Estimated by a model fitted to DFT

cubic InP (110)/cubic Li2Te (110) junction; estimated r²SCAN+rVV10; ideal work of separation 0.46 J m-2
interface between Cu3Au (111) and KBr (001) (rock salt structure); estimated r²SCAN+rVV10 (remark: this method failed a lab check: a work of adhesion's change between two substrates); ideal work of separation 0.45 J m-2
P63/mmc Mo2GaC(0001) on I4/mmm VNi3(112); estimated r²SCAN+rVV10; ideal work of separation 5.54 J m-2
L12 Ni3Si (111)/orthorhombic TiGe2 (001) junction; estimated r²SCAN+rVV10; ideal work of separation 4 J m-2